Estimated by a model fitted to DFT

compound & functional & remark & result \\
\hline
Cmc2$_{1}$ Si$_{2}$N$_{2}$O(100) covered by P2$_{1}$/c MoO$_{2}$(100) & ML-r2SCAN+rVV10 & this method failed a lab check: work of separation & work of interfacial separation 3.31 J m⁻² \\
P2$_{1}$/m TaS$_{3}$(10-1) covered by I4/mmm HfH$_{2}$(101) & ML-r2SCAN+rVV10 & - & work of interfacial separation 1.35 J m⁻² \\
Fm-3m Pb(100) on P63mc InN(10-10) & ML-r2SCAN+rVV10 & this method failed a lab check: work of separation & work of interfacial separation 1.2 J m⁻² \\
Pm-3m TiRe(110) on Fm-3m TiC(100) & ML-r2SCAN+rVV10 & - & work of interfacial separation 4.7 J m⁻² \\
Im-3m Mo(110) covered by Cmmm Ta$_{5}$B$_{6}$(111) & ML-r2SCAN+rVV10 & - & work of interfacial separation 4.8 J m⁻² \\
Ir(111)/CaTiO$_{3}$(100) & ML-r2SCAN+rVV10 & this method failed a lab check: a work of adhesion's change between two substrates & work of separation (WoS) 1.06 J m⁻² \\
R-3m CaUO4(01-12) on P4/nmm SrTiN2(001) & ML-r2SCAN+rVV10 & - & work of interfacial separation 0.99 J m⁻² \\
Cmc2$_{1}$ BaZnF$_{4}$(110) covered by C2/m Pt$_{3}$Si(10-1) & ML-r2SCAN+rVV10 & this method failed a lab check: work of separation & work of interfacial separation 1.19 J m⁻² \\
Fd-3m LuRh$_{2}$(110) covered by Immm V$_{3}$B$_{4}$(001) & ML-r2SCAN+rVV10 & - & work of interfacial separation 4.71 J m⁻² \\
Fm-3m YP(100) covered by I-4 Ni$_{3}$P(110) & ML-r2SCAN+rVV10 & - & work of interfacial separation 1.94 J m⁻² \\
I4/mmm Ba2ZnN2(101) on P4/nmm NdSF(001) & ML-r2SCAN+rVV10 & - & work of interfacial separation 0.57 J m⁻² \\
Pnnm OsP$_{2}$(010) covered by P4/nmm Ba$_{2}$OTe(001) & ML-r2SCAN+rVV10 & - & work of interfacial separation 0.53 J m⁻² \\
I4/mcm Zr$_{2}$Ni(110) covered by Im-3m W(110) & ML-r2SCAN+rVV10 & - & work of interfacial separation 4.66 J m⁻² \\
Pm-3m FeCo(110) on P-3m1 La2O2S(0001) & ML-r2SCAN+rVV10 & this method failed a lab check: work of separation & work of interfacial separation 1.21 J m⁻² \\
P-43m Cu$_{3}$TaSe$_{4}$(110) covered by Fm-3m Ac(110) & ML-r2SCAN+rVV10 & this method failed a lab check: work of separation & work of interfacial separation 2.08 J m⁻² \\
Fm-3m CdF$_{2}$(110) covered by Fm-3m Co$_{2}$FeGa(100) & ML-r2SCAN+rVV10 & this method failed a lab check: work of separation & work of interfacial separation 1.84 J m⁻² \\